Properties predicted by machine learning (not calculations):

ML-r2SCAN, quasi-harmonic to first order predicts that BaMgAu₂ (R3̄m) has a mean linear thermal expansion coefficient at 300 K from r2SCAN of 16.3 ppm/°C.

ML-r2SCAN with HSE06 band edges gives YGa deposited on InP(110) (remark: this method failed a lab check) an electron Schottky barrier of 0.13 eV.

ML-HSE06 + spin-orbit coupling predicts that the AlGaN (Al content 18.75%)/InGaN (In content 37.5%) interface (substrate: Al₀.₂₅Ga₀.₇₅N(0001)) (remark: this method failed a lab check) has a conduction band discontinuity ΔE_c (positive if higher in In₀.₃₇₅Ga₀.₆₂₅N) of -1.18 eV.

ML-DFT (r2SCAN) predicts that Pd₄CoIn₅ (P4/mmm) has a shear modulus G of 40.0 GPa.

ML-DFT (r2SCAN) gives Ta₂CoNi₂H₃ (Cmme) a plasma energy of 3.24 eV.

ML-r2SCAN+rVV10 gives C₉H₈Br₂O₃ (P2₁) a shear modulus G of 6.0 GPa.

ML-DFT (r2SCAN) predicts that AuCrTe₂ (R3̄m) (remark: without LO-TO splitting) has a top zone-centre optical mode of 264 1/cm.

ML-DFT (r2SCAN) predicts that RbKTeO₃ (P3̄) has a formation enthalpy of -1.63 eV atom⁻¹.

an ML model of a learned potential gives glassy Si₂₃.₃Sc₁₂O₆₄.₇ a mass density (ρ) of 2.63 g/cm³.

ML-r2SCAN+rVV10 gives a dilute Y solute in C (P63/mmc) a dissolution energy from the elemental solute of 6.16 eV.

ML-r2SCAN+rVV10 gives a two-layer Nb₂AgSe₄ slab (remark: this method failed a lab check) an interfacial work of separation of 0.413 J/m^2.

ML-r2SCAN+rVV10 gives a film of C-type Dy₂O₃(110) on cubic antiperovskite K₃AuO(100), coincidence cell 2 (remark: this method failed a lab check) a separation work of 0.95 J/m^2.